Rough figures, taken from calculations and perturbed at random.

We consider Sc5Sn3 deposited on Ga2AsSb(001) (remark: this method failed its lab check), for which the approximate r²SCAN with HSE06 band edges n-type SBH is about -0.16 eV.
For the n-type SBH of Mo deposited on GaP(001) (remark: this method failed a lab check: a barrier's change between two contacts on one III–V crystal; this method failed a lab check: a barrier's change between two nitrides or other such compounds on Si or Ge), approximate r²SCAN with HSE06 band edges yields 1.28 eV.
The approximate r²SCAN+rVV10 with HSE06 band edges number for the n-type SBH of a Ga(010) coating on TiO2(101) (anatase structure) is 0.12 eV.
Evaluating the n-type SBH for HfMo2 deposited on GaAs(001) (remark: this method failed its lab check) with approximate r²SCAN with HSE06 band edges gives about 0.8 eV.
For reference, the approximate r²SCAN+rVV10 with HSE06 band edges n-type SBH for a CuAu(101) coating on GaPO4(01−12) (berlinite structure) is about 3.18 eV.
According to approximate r²SCAN+rVV10 with HSE06 band edges, the n-type SBH for a NiSi(001) [Pnma]/Si2CN4(100) [Aea2] Schottky contact (remark: this method failed a lab check: a barrier's change between two metals on one substrate) equals about 2.75 eV.
